Surrogate-model predictions

crystal & functional & remark & work of separation [J/m²] \\
\hline
β′-NbRu(110)/tetragonal TaTe4(100) & surrogate r2SCAN+rVV10 & - & 2 \\
tetragonal VNi3(101)/cubic TiRu(111) & surrogate r2SCAN+rVV10 & - & 5.4 \\
Al2O3(11−20) (corundum structure) with an Ag(111) overlayer & surrogate r2SCAN+rVV10 & this method failed a lab check: a work of adhesion's change between two substrates & 0.7 \\
cubic ThN(110)/orthorhombic YAlO3(100) & surrogate r2SCAN+rVV10 & this method failed a lab check: work of separation & 2.3 \\
bcc Cr(111)/monoclinic Hf2Te(001) & surrogate r2SCAN+rVV10 & - & 1.8 \\
fcc Ag(110)/tetragonal WB(001) & surrogate r2SCAN+rVV10 & - & 2.2 \\
fcc Ag(110)/hexagonal PbI2(0001) & surrogate r2SCAN+rVV10 & this method failed a lab check: work of separation & 0.4 \\
P63/mcm Sc5Ge3(0001) on P-3m1 Er2O2Se(0001) & surrogate r2SCAN+rVV10 & this method failed a lab check: work of separation & 2 \\
orthorhombic RuAs2(010)/cubic ZrO2(111) & surrogate r2SCAN+rVV10 & - & 0.8 \\
P63/mcm Ta5N6(0001) on Pmmn Ag3Sn(100) & surrogate r2SCAN+rVV10 & - & 2.2 \\
cubic YPd3(100)/tetragonal Ti5Te4(100) & surrogate r2SCAN+rVV10 & - & 1.6 \\
VN(110) (rock salt type) with an Au(111) overlayer & surrogate r2SCAN+rVV10 & this method has passed no lab check, and failed one on pairs that react & 2.1 \\
hexagonal Cd(10-10)/tetragonal NbTe4(110) & surrogate r2SCAN+rVV10 & - & 0.6 \\
hexagonal Ta3AlC2(0001)/cubic HoTl(100) & surrogate r2SCAN+rVV10 & - & 3.5 \\
Pnma Ir2Si(100) on Fm-3m CaF2(111) & surrogate r2SCAN+rVV10 & this method failed a lab check: work of separation & 0.4 \\
cubic ScN(100)/half-Heusler YNiSb(100) & surrogate r2SCAN+rVV10 & - & 1.3 \\